Output of a DFT surrogate for real and hypothetical materials (not first-principles results):

1. Ga0.5Al0.5Sb/In0.125Al0.6875Ga0.1875Sb interface, coherently strained to (110)-oriented GaSb: ML-HSE06+SOC (remark: this method failed a lab check) hole barrier from the first layer into the second 0.0 eV
2. AlP0.6875Sb0.3125/In0.9375Al0.0625As on GaSb(110): ML-HSE06+SOC (remark: this method failed a lab check) hole barrier from the first layer into the second 0.0 eV
3. Mg0.625Zn0.375Te/GaSb0.75As0.25 interface, coherently strained to (001)-oriented InP: ML-HSE06+SOC (remark: this method failed a lab check) hole barrier from the first layer into the second -1.0 eV
4. Si0.375Ge0.625/In0.8125Al0.1875P on Si0.5Ge0.5(001): ML-HSE06+SOC (remark: this method failed a lab check) hole barrier from the first layer into the second 0.6 eV